| crystal | space group | method | result |
|---|---|---|---|
| AuAc2MnN6 | Fm-3m | ML-r²SCAN+U | Fermi-level density of states 0.265 per eV per atom |
| Na3Y2ScTe6 | C2/m | ML-r²SCAN+rVV10 | predicted lowest direct energy gap with spin–orbit effects 1.70 eV |
| LaPtIn6 | P4/mmm | ML-r²SCAN | absorptive part of the interband relative permittivity at 1.25 eV 29.3 |
| P21/c Ba2Bi2O5(100) on P-3m1 MgCl2(0001) | - | ML-r²SCAN+rVV10 | interfacial dipole energy 0.08 eV |